Surrogate-model predictions

ML-estimated HSE06 predicts that one K atom in an interstitial position with the Be-on-Si substitution as its nearest neighbour in diamond cubic Si (Fd-3m) has a binding energy, neutral complex from neutral partners of 2.12 eV.
surrogate HSE06 predicts that a complex of a Cd atom occupying a Ga site and Zn substituting for Ga in β-Ga2O3 has a binding energy (positive if they attract) (Cd_Ga(0) + Zn_Ga(0) → Cd_Ga–Zn_Ga(0)) of 0.47 eV.